Estimates, from a fitted model

# ML-estimated Debye temperature [kelvin]; ML-estimated thermal conductivity [W/(m K)]; ML-estimated melting temperature T_m [K]; ML-estimated volume per atom V₀ [Å³ per atom]; ML-estimated highest Γ-point phonon frequency [cm-1]
P2PrPt = 300, 8.1, 1757, 19.19, 360
FeS0.1444Se0.8185 = 217, 2.93, 1244, 18.41, 330
CoGeNbRu = 299, 6.4, 1720, 13.85, 240
SrTbBr3 = 165, 0.73, 1075, 32.4, 190
Ge3O4Ru = 368, 3.79, 1193, 13.97, 720
Ni6W6Ag = 377, 27.5, 1813, 13.54, 290
Br3NbPTi = 212, 1.72, 1092, 23.5, 440
HfTiAlP = 435, 20.9, 2178, 16.50, 440
ZnSbS = 254, 2.74, 1066, 23.4, 310
Fe3Sb = 296, 11.6, 1289, 14.13, 260
CeOs2 = 192, 8.4, 2111, 18.58, 260
PPtSn = 324, 8.1, 1366, 18.55, 380
Nb1.06Fe0.94 = 400, 9.9, 1762, 14.47, 300
Dy2MgPt2 = 214, 18.5, 1748, 21.4, 230
AsH10N3O2S = 302, 1.29, 430, 9.74, 3000
Fe3SbIr = 275, 8.3, 1380, 14.40, 280
CdPt5Sn = 237, 24.6, 1552, 16.36, 200
YbAl2InCu2Au2 = 231, 29.6, 1235, 17.27, 300
Bi0.64P0.36 = 154, 6.9, 655, 28.5, 250
AlPdTi = 348, 17.3, 1611, 15.41, 330
Al2Zn = 386, 139, 853, 16.53, 250
CoCuTm = 249, 15.9, 1169, 16.23, 250
ZrNi5P3 = 454, 3.61, 1585, 12.19, 410
FeO8PbV4 = 433, 2.81, 1748, 11.19, 710
Ag2CaSnTe4 = 147, 0.480, 1013, 30.4, 200
BiErLa = 181, 5.7, 1970, 31.0, 140
La3LuSc3FeSi4 = 312, 1.78, 1681, 22.8, 330
BaCd2Bi2 = 153, 1.20, 920, 32.5, 120
MnPd2S2 = 250, 4.17, 1204, 16.48, 390
GdZr2Mn3 = 300, 6.0, 1577, 18.64, 270
TaPdMg = 275, 26.0, 1552, 16.89, 300
AgFe4Lu = 304, 12.9, 1492, 15.07, 310